Estimated by a model fitted to DFT

| Compound | Functional | Remark | Work of separation [J/m²] |
|---|---|---|---|
| Zr₂Se (100) grown on ZrMo₂ (110) | estimated r²SCAN+rVV10 | - | 2.79 |
| I4/mcm SrS2(112) on Pnma Sn2S3(001) | estimated r²SCAN+rVV10 | - | 0.41 |
| Pd₇Se₄ (110) grown on TiSe₂ (0001) | estimated r²SCAN+rVV10 | - | 0.87 |
| Ru (0001) grown on Bi₂O₂Se (112) | estimated r²SCAN+rVV10 | this method failed a lab check: work of separation | 1.68 |
| SrMoO₄ (001) grown on SrTiO₃ (100) | estimated r²SCAN+rVV10 | - | 1.25 |
| P213 CoSi(110) on Pnma SrTa2O6(001) | estimated r²SCAN+rVV10 | this method failed a lab check: work of separation | 1.08 |
| Ta₂O₅ (100) (B-type pentoxide type) covered by Bi (0001) | estimated r²SCAN+rVV10 | this method failed a lab check: a work of adhesion's change between two substrates | 0.33 |
| AlF₃ (10-14) grown on KTaO₃ (110) | estimated r²SCAN+rVV10 | - | 1.51 |
| XeF₃ (10-1) grown on InP (111)B | estimated r²SCAN+rVV10 | - | 2.18 |
| TaSe₃ (001) grown on K₂O (110) | estimated r²SCAN+rVV10 | this method failed a lab check: work of separation | 0.83 |
| Bi (0001) grown on PtSn (10-11) | estimated r²SCAN+rVV10 | - | 1.24 |
| Ibam SiS2(100) on I4122 CdAs2(110) | estimated r²SCAN+rVV10 | - | 0.26 |
| Ti₃AlC₂ (0001) grown on MoB (001) | estimated r²SCAN+rVV10 | - | 5.18 |
| YOF (0001) (rhombohedral oxyfluoride type) covered by Pt (001) | estimated r²SCAN+rVV10 | this method failed a lab check: a work of adhesion's change between two substrates | 0.5 |
| Y₃Ge₅ (001) grown on In (110) | estimated r²SCAN+rVV10 | - | 1.17 |
| Fm-3m BaO(100) on I41/a BaMoO4(001) | estimated r²SCAN+rVV10 | - | 0.66 |